# A fitted model's guesses for possibly hypothetical materials

HAlO₂ (space group Pna2₁, No. 33); ML-r2SCAN; Tr(κL)/3 of the isotopically pure material at 300 K (BTE, r2SCAN functional): 17 W/mK
Ba₂NpS₄ (space group Pbam, No. 55); ML-r2SCAN+rVV10; Tr(κL)/3 of the isotopically pure material at 300 K (BTE, r2SCAN functional): 4 W/mK
ErLiTe₂ (space group P3m1, No. 156), temperature: 300; ML-r2SCAN+rVV10; Tr(κL)/3 of the isotopically pure material at 300 K (BTE, r2SCAN functional): 5 W/mK
Mg₆FeVO₈ (space group Cmmm, No. 65), 300 K; ML-r2SCAN; lattice thermal conductivity without isotope scattering: 23 W/mK
Cs₂Pt₃Se₂S₂ (space group P1, No. 1), 300 K; ML-r2SCAN+rVV10; lattice thermal conductivity without isotope scattering: 1.6 W/mK
K5CdCo6GeTe10 (space group P3), at 300 K; ML-r2SCAN+rVV10; lattice thermal conductivity without isotope scattering: 0.5 W/mK
ordered Zn₀.₇₅Mg₀.₂₅Se (space group P3m1, No. 156), 300 K; ML-r2SCAN; lattice thermal conductivity without isotope scattering: 13 W/mK
Cu2CdGeS4 (space group I-42m), temperature: 300; ML-r2SCAN+rVV10; Tr(κL)/3 of the isotopically pure material at 300 K (BTE, r2SCAN functional): 5 W/mK
Ce₃SiO₈ (space group P4̄3m, No. 215); ML-r2SCAN; Tr(κL)/3 of the isotopically pure material at 300 K (BTE, r2SCAN functional): 5 W/mK
RaCaAtIF2 (space group P-1), at 300 K; ML-r2SCAN+rVV10; lattice thermal conductivity without isotope scattering: 1.0 W/mK
AgAlTeS (space group I2₁2₁2₁, No. 24), 300 K; ML-r2SCAN+rVV10; lattice thermal conductivity without isotope scattering: 0.7 W/mK
NdRhF₆ (space group R3̄, No. 148), 300 K; ML-r2SCAN; lattice thermal conductivity without isotope scattering: 2.1 W/mK
Sr₃YTaSn₂O₉ (space group P1̄, No. 2), 300 K; ML-r2SCAN; lattice thermal conductivity without isotope scattering: 2.0 W/mK
Ni₂VO₅ (space group C2/c, No. 15), 300 K; ML-r2SCAN+U; lattice thermal conductivity without isotope scattering: 6 W/mK
CaMn₆NiO₈ (space group P4/mmm, No. 123), 300 K; ML-r2SCAN+U; lattice thermal conductivity without isotope scattering: 9 W/mK
SrZn₂Co₂NiF₁₄ (space group C2/c, No. 15), 300 K; ML-r2SCAN+U; lattice thermal conductivity without isotope scattering: 1.7 W/mK
Sb₂O₃ (antimony(III) oxide) (space group C2/c, No. 15), temperature: 300; ML-r2SCAN; Tr(κL)/3 of the isotopically pure material at 300 K (BTE, r2SCAN functional): 2.1 W/mK
PbSn₃O₈ (space group Immm, No. 71); ML-r2SCAN; Tr(κL)/3 of the isotopically pure material at 300 K (BTE, r2SCAN functional): 25 W/mK
Ag3ISeO3 (space group R3c), at 300 K; ML-r2SCAN; lattice thermal conductivity without isotope scattering: 0.4 W/mK
olivine-type Ca₂SnS₄, 300 K; ML-r2SCAN; lattice thermal conductivity without isotope scattering: 3 W/mK
MgSO₄·4H₂O (space group P1, No. 1); ML-r2SCAN; Tr(κL)/3 of the isotopically pure material at 300 K (BTE, r2SCAN functional): 2.2 W/mK
Sr₅TaP₅ (space group Pbcm, No. 57); ML-r2SCAN; Tr(κL)/3 of the isotopically pure material at 300 K (BTE, r2SCAN functional): 2.3 W/mK
SrMg₂MnSe₄ (space group Cmcm, No. 63), 300 K; ML-r2SCAN+rVV10; lattice thermal conductivity without isotope scattering: 1.4 W/mK
Sc₂Al₄Te₉ (space group P2₁/c, No. 14), 300 K; ML-r2SCAN+rVV10; lattice thermal conductivity without isotope scattering: 1.1 W/mK